Rough figures, taken from calculations and perturbed at random

| Formula | Symmetry | System | Method | Remark | Result |
|---|---|---|---|---|---|
| wurtzite GaN | No. 186 | Va(Ga)-H(i) associate | approximate HSE | - | (+/0) CTL above the VBM 0.97 eV |
| m-HfO2 | - | Lu(Hf)-N(O) associate | approximate HSE | the host may rearrange around Lu_Hf–N_O(+5); Lu_Hf–N_O(+5) may not be converged; the host may rearrange around Lu_Hf–N_O(+4) | (5+/4+) CTL above the VBM 0.83 eV |
| diamond (C) | - | Al(C)-C(i) associate | approximate HSE | the host may rearrange around Al_C–C_i(-3) | (2-/3-) CTL above the VBM 5.03 eV |
| m-ZrO2 | - | Ta(Zr)-Va(O) associate | approximate HSE | - | (3+/2+) CTL above the VBM 3.39 eV |
| α-Al2O3 | R-3c | C on Al's site next to F on O's site | approximate HSE | C_Al–F_O can rearrange into a lower defect | (+/0) CTL above the VBM 4.24 eV |
| zircon-type HfSiO4 | - | Si(Hf)-Va(Hf) associate | approximate HSE | the host may rearrange around Si_Hf–v_Hf(+1) | (+/0) CTL above the VBM 0.9 eV |
| wurtzite AlN | P63mc | Be on Al's site next to Mg on Al's site | approximate HSE | - | (-/2-) CTL above the VBM 1.99 eV |
| ordered Hf0.5Zr0.5O2 | No. 7 | La(Hf)-Si(Hf) associate, chemically ordered alloy | approximate HSE | La_Hf–Si_Hf(-1) can rearrange into a lower defect | (0/-) CTL above the VBM 1.38 eV |
| beta-Si3N4 | No. 176 | Ti(Si)-H(i) associate | approximate HSE | some electrons of Ti_Si–H_i(-3) may be the host's own | (2-/3-) CTL above the VBM 5.55 eV |
| 4H-SiC | - | B(C)-O(i) associate | approximate HSE | - | (2+/+) CTL above the VBM -0.13 eV |
| InGaZnO4 | No. 10 | Hf(In)-O(i) associate, chemically ordered alloy | approximate HSE | - | (2+/+) CTL above the VBM 0.82 eV |
| h-BN | No. 194 | Va(N) center | approximate HSE | - | (+/0) CTL above the VBM 3.4 eV |
| diamond cubic Si | No. 227 | Au(Si)-Ge(Si) associate | approximate HSE | - | (0/-) CTL above the VBM 0.35 eV |
| bixbyite Y2O3 | - | Ca(Y)-Va(Y) associate | approximate HSE | the host may rearrange around Ca_Y–v_Y(0); the host may rearrange around Ca_Y–v_Y(-1) | (0/-) CTL above the VBM 0.99 eV |
| zinc-blende ZnSe | - | Li(Zn)-H(i) associate | approximate HSE | - | (0/2-) CTL above the VBM 2.41 eV |
| alpha-quartz GeO2 | - | F(O)-Va(Ge) associate | approximate HSE | F_O–v_Ge(+1) can rearrange into a lower defect; F_O–v_Ge can rearrange into a lower defect | (+/0) CTL above the VBM 3.29 eV |
| Cu2O | Pn-3m | N on O's site next to N on O's site | approximate HSE | - | (0/-) CTL above the VBM 0.21 eV |
| CaF2 | Fm-3m | O on F's site | approximate HSE | - | (0/-) CTL above the VBM 4.49 eV |
| B4 ZnO | - | Va(O)-Va(Zn) associate | approximate HSE | at or just beyond a band edge in HSE06 | (0/2-) CTL above the VBM 2.84 eV |
| tetragonal SrTiO3 | I4/mcm | Ti vacancy | approximate HSE | sensitive to the host's soft mode; the perfect host can distort, which the reference lacks; the host may rearrange around v_Ti(0); v_Ti can rearrange into a lower defect | (0/4-) CTL above the VBM 0.91 eV |
| wurtzite BeO | - | B(Be)-F(O) associate | approximate HSE | B_Be–F_O can rearrange into a lower defect | (0/-) CTL above the VBM 8.12 eV |
| zinc-blende InP | F-43m | Cd on In's site next to Cd on In's site | approximate HSE | - | (-/2-) CTL above the VBM 0.89 eV |
| quartz (SiO2) | No. 154 | C(O)-F(O) associate | approximate HSE | C_O–F_O(+1) has rearranged away from the named sites; C_O–F_O(0) has rearranged away from the named sites | (+/0) CTL above the VBM 1.17 eV |
| 2H-MoS2 | - | N(S)-Nb(Mo) associate | approximate HSE | - | (-/2-) CTL above the VBM 1.12 eV |